Estimated by a model fitted to DFT

surrogate HSE06 gives tantalum substituting for aluminum paired with interstitial nickel in corundum (Al2O3) a reaction energy gain for Ta_Al(-1) + Ni_i(0) → Ta_Al–Ni_i(-1) of 1.47 eV. ML-predicted HSE06 predicts that a nearest-neighbor pair of Y substituting for Ga and P substituting for N in wurtzite GaN (P63mc) has a binding energy associated with P_N(+1) + Y_Ga(0) → P_N–Y_Ga(+1) of -0.18 eV. ML-predicted HSE06 predicts that a complex of C on the N sublattice and Cl on the N sublattice at nearest-neighbour separation in bulk hexagonal BN has a Fermi-level-dependent binding energy at the conduction band's bottom of 0.3 eV. ML-predicted HSE06 gives the As_O-B_Sn pair in α-SnO a binding energy with the Fermi level at mid-gap of 1.19 eV. surrogate HSE06 predicts that the O vacancy paired with one Nb atom in place of a host Hf atom at nearest-neighbour distance in HfO2 (Pca21) has a binding energy (positive if they attract) (Nb_Hf(-1) + v_O(-2) → Nb_Hf–v_O(-3)) of 1.01 eV. estimated HSE06 gives Cl at an interstitial site immediately neighbouring substitutional Ge on the Ga site in monoclinic Ga2O3 a binding energy (attraction positive) for Ge_Ga(+1) + Cl_i(-1) → Ge_Ga–Cl_i(0) of 0.57 eV. estimated HSE06 predicts that a complex of rhenium substituting for hafnium and a tungsten atom occupying a zirconium site in Hf0.5Zr0.5O2 in hafnia's polar orthorhombic form, with Hf and Zr in alternate (001) planes has a binding energy for E_F pinned at the host's own trapped hole's level of -0.45 eV. estimated HSE06 predicts that Zr at a site normally held by Si next to Na at a site normally held by Si in α-quartz SiO2 has a stabilization energy of the pair in Na_Si(0) + Zr_Si(0) → Na_Si–Zr_Si(0) of 1.18 eV. ML-HSE06 predicts that C in place of one Al atom paired with a Na_Al substitution in wurtzite AlN (P63mc) has an energy lowering upon pairing, C_Al(+1) + Na_Al(+1) → C_Al–Na_Al(+2) of 1.21 eV. ML-HSE06 predicts that P on Se's site next to Si on W's site in 2H-WSe2 (P63/mmc) has a defect-pair binding energy for P_Se(-1) + Si_W(-2) → P_Se–Si_W(-3) of -1.02 eV. ML-predicted HSE06 predicts that a C_i interstitial beside an Ag_In substitution in zinc-blende InP has a binding energy (positive if they attract) (between neutral defects) of 2.27 eV. ML-estimated HSE06 predicts that the nearest-neighbour configuration of the Sc_La substitutional defect and interstitial Li in rhombohedral LaAlO3 (R-3c) has a binding energy of the pair in charge state +1 of 0.35 eV.